# Machine-learning estimates (not calculations)

[an ML model of a learned potential] glassy Al2O3–Y2O3–SiO2 (42.5 mol% Al2O3, 34.5 mol% Y2O3, 23 mol% SiO2): mass per unit volume = 3.8 g/cm3
[an ML model of a learned potential] glassy MgO–SiO2–Ta2O5 (63.1 mol% MgO, 29.9 mol% SiO2, 7 mol% Ta2O5): mass per unit volume = 3.8 g/cm3
[an ML model of a learned potential] glassy Si23Te77 (at.%): mass per unit volume = 4.7 g/cm3
[an ML model of a learned potential] amorphous Sb38La38Nb24 oxynitride with 39% N: mass per unit volume = 5.6 g/cm3